{"compound": "Pt2Sn3 on Ge(001)", "method": "ML-r²SCAN", "specific interface energy γ_i [J m⁻²]": 0.68}
{"compound": "glassy Bi0.86Si0.14Ox", "method": "ML-r²SCAN with HSE06's shift", "remark": "a learned potential made the glass; this method failed a lab check", "estimated optical band gap (Tauc) [eV]": 3.26}
{"compound": "InCrTaO7", "space_group": "R-3", "method": "ML-r²SCAN", "high-frequency dielectric constant ε_∞ (r2SCAN)": 4.15}
{"compound": "film of a-Ta0.7Sr0.3O2.05 on GaN", "method": "ML-r²SCAN with hybrid band edges", "remark": "a learned potential made the glass; this method failed a lab check", "conduction band discontinuity (insulator relative to the semiconductor) [eV]": 1.72}
{"compound": "Cu(001)/LiTaO3(10−10) interface", "method": "ML-r²SCAN+rVV10 with HSE06 band edges", "φ_Bn [eV]": 1.31}
{"compound": "glassy Si0.52Ge0.29Sb0.19", "method": "ML-HSE06", "remark": "a learned potential made the glass", "estimated gap without tail states [eV]": 1.64}
{"compound": "R-3m PdCoO2(01-12) on Fd-3m Si(110)", "method": "ML-r²SCAN+rVV10", "remark": "this method failed a lab check", "W_sep [J m⁻²]": 2.44}
{"compound": "Ti6Mg2B", "space_group": "I4/mmm", "method": "ML-r²SCAN", "plasma frequency [eV]": 1.98}
{"compound": "Be2Ti3O8", "space_group": "Pmmm", "system": "(110) facet, from the bulk band edges", "method": "ML-r²SCAN+U", "ionization potential (IP) [eV]": 7.60}
{"compound": "BaCo2Ga2N", "space_group": "I4/mmm", "method": "ML-r²SCAN", "plasma frequency [eV]": 2.40}
{"compound": "SrLaBi6AuO12", "space_group": "P1", "method": "ML-r²SCAN", "remark": "without LO-TO splitting", "maximum zone-center phonon frequency (no LO-TO splitting) [1/cm]": 636}
{"compound": "CaYCuTeSe2", "space_group": "Cmcm", "system": "Zr on Y's site", "method": "ML-r²SCAN+rVV10 with HSE06 band edges", "remark": "further charges may be stable", "charge-state transition level (+1/0) referenced to the VBM [eV]": 0.95}